compound & symmetry & system & theory & remark & result \\
\hline
tetragonal CaNi$_{2}$Al$_{2}$ & I4/mmm, No. 139 & (103) surface plane & ML-r²SCAN & - & electron work function 3.76 eV \\
monoclinic Pb$_{6}$LaO$_{7}$Cl & C2/m, No. 12 & - & ML-HSE & - & predicted bandgap 2.82 eV \\
trigonal Hf$_{2}$Sn$_{2}$C & P$\bar{3}$m1, No. 164 & (10$\bar{1}$0) surface plane & ML-GGA-PBEsol & - & electron work function 3.94 eV \\
orthorhombic Mg$_{4}$PoS$_{3}$ & Pnma, No. 62 & - & ML-GGA-PBEsol & - & E$_{f}$ -1.16 eV/atom \\
orthorhombic Sr$_{3}$AgGa$_{2}$ & Cmmm, No. 65 & - & ML-r²SCAN & - & B$_{0}$ 31.5 GPa \\
O & P3121 & (10-10) surface & ML-r²SCAN+D4 & - & specific surface energy 0.42 J m⁻² \\
orthorhombic Ta$_{2}$CoTe$_{5}$ & Cmcm, No. 63 & - & ML-r²SCAN+rVV10 & - & E$_{f}$ -0.36 eV/atom \\
tetragonal Zr$_{2}$PdN & I$\bar{4}$2d, No. 122 & - & ML-r²SCAN+rVV10 & - & free-carrier plasma frequency 2.65 eV \\
monoclinic Bi$_{2}$S & Pm, No. 6 & - & ML-r²SCAN & - & E$_{f}$ -0.20 eV/atom \\
orthorhombic BaDy$_{2}$Te$_{4}$ & Pnma, No. 62 & - & ML-r²SCAN+rVV10 & - & average electron effective mass 0.41 m0 \\
hexagonal zinc selenide & P6$_{3}$mc, No. 186 & Al$_{\mathrm{Zn}}$ & ML-HSE & further charges may be stable & (+/0) donor level above the valence band 2.46 eV \\
amorphous As$_{17}$Ge$_{42}$Se$_{36}$Te$_{5}$ & - & - & ML-HSE & a learned potential made the glass & predicted E$_{gap}$ (excl. tail states) 1.65 eV \\
amorphous Ge$_{24}$Sb$_{12}$Si$_{28}$Te$_{36}$ & - & - & ML-r²SCAN+rVV10 & a learned potential made the glass & mass density ρ$_{m}$ 4.82 g/cm^3 \\
Fr2NaGa3F12 & R-3m & (10-14) surface, from the bulk band edges & ML-r²SCAN & - & IP 9.18 eV \\
orthorhombic Ta$_{4}$CuIrRh & Pmm2, No. 25 & - & ML-r²SCAN & - & free-carrier plasma frequency 4.01 eV \\
LiMnVF6 & P321 & - & ML-r²SCAN+U & without LO-TO splitting & highest-frequency Γ mode without LO–TO splitting 581 cm^-1 \\